Output of a DFT surrogate for possibly hypothetical materials (not simulated directly).

Task: estimate the ML-r2SCAN result for orthorhombic Ni2GaGe3 (Cmmm).
Answer: shear modulus 51 GPa

Q: What does ML-r2SCAN+rVV10 give for As0.58Sb0.19Te0.23 glass (remark: a learned potential made the glass)?
A: The Young's modulus is 26.8 GPa.

Q: What does ML-r2SCAN give for amorphous W30Te44S16Se10 (remark: a learned potential made the glass)?
A: The static dielectric constant is 16.9.

Task: estimate the ML-RPBE result for a (201)-oriented surface of monoclinic ordered Sr3Al0.5Ga0.5P3 (Cm).
Answer: adsorption energy of CH3 by RPBE 0.80 eV

Q: What does ML-HSE06 + SOC give for the ZnO–In0.0625Al0.4375Ga0.5N heterointerface, (0001) orientation, at the in-plane lattice constant of Mg0.0625Zn0.9375O (remark: this method failed a lab check)?
A: The hole barrier from the first layer into the second is 0.25 eV.

Task: estimate the ML-r2SCAN+rVV10 result for In0.64Sn0.28Ge0.08O1.68 glass (remark: a learned potential made the glass).
Answer: density 6.63 g/cm³

Task: estimate the ML-r2SCAN+rVV10 result for a (103)-oriented surface of tetragonal LiCuCdGeS4 (I-4) (from the bulk band edges).
Answer: ionization energy 5.61 eV

Q: What does ML-r2SCAN+U give for monoclinic La2SnMoO8 (C2/m)?
A: The bulk modulus is 128 GPa.

Q: What does ML-r2SCAN give for orthorhombic lithium stannate (Li2SnO3) (Fddd)?
A: The electronic permittivity by r2SCAN is 3.46.

Task: estimate the ML-r2SCAN result for orthorhombic molybdenum phosphide (MoP) (Pnma).
Answer: phonon-limited resistivity at 300 K 43.6 μΩ cm

Task: estimate the ML-r2SCAN result for tetragonal Ni3CuZn4 (P4/mmm).
Answer: bulk modulus 159 GPa

Task: estimate the ML-r2SCAN+rVV10 result for rhombohedral Zn2SiAs2O9 (R-3).
Answer: energy of formation -1.77 eV/atom

Q: What does ML-r2SCAN+rVV10 give for TiN(100)/1L h-BN?
A: The unrelaxed work of separation is 0.41 J/m².

Task: estimate the ML-r2SCAN+rVV10 with HSE06 band edges result for Sn(100)/1L h-BN (remark: this method failed a lab check).
Answer: electron barrier 2.83 eV

Q: What does an ML model of a dielectric-dependent hybrid + SOC give for the SrHfO3–BiInO3 heterointerface, (001) orientation, at the in-plane lattice constant of SrHfO3 (remark: this method failed a lab check)?
A: The electron barrier from the first layer into the second is -1.74 eV.

Task: estimate the ML-r2SCAN with HSE06's shift result for SiSrOxNy glass (Si:Sr = 81:19, O:N = 63:37) (remark: a learned potential made the glass; this method failed a lab check).
Answer: predicted Tauc gap 5.22 eV

Task: estimate the ML-r2SCAN+rVV10 result for rhombohedral ZnGaSi3NiPb9 (R-3m).
Answer: plasma frequency 4.23 eV

Task: estimate the ML-r2SCAN result for Sc0.56Si0.28Al0.16O1.64 glass (remark: a learned potential made the glass).
Answer: predicted gap with tail states 4.25 eV

Q: What does ML-r2SCAN+rVV10 give for orthorhombic GaZr2Te4 (Pnma)?
A: The predicted band gap is 0.00 eV.

Task: estimate the ML-r2SCAN result for a neutral missing O atom in tetragonal La4Pd2O (I4/mmm) (O-rich).
Answer: defect formation energy 6.16 eV

Q: What does ML-r2SCAN give for monoclinic Ca2AgPd2 (C2/m)?
A: The shear modulus is 22.9 GPa.

Q: What does ML-r2SCAN+rVV10 give for triclinic C10H11N3O4 (P-1)?
A: The shear modulus is 6.5 GPa.

Q: What does an ML model of a dielectric-dependent hybrid + SOC give for the β-AlxIn1−xGaO3 (x = 0.5)–β-YInO3 heterointerface, (001) orientation, at the in-plane lattice constant of β-AlIn0.25Ga0.75O3 (remark: this method failed a lab check)?
A: The hole barrier from the first layer into the second is -0.11 eV.

Q: What does ML-r2SCAN give for the (001) surface of Y2RhO6 (P212121)?
A: The ionization energy is 6.11 eV.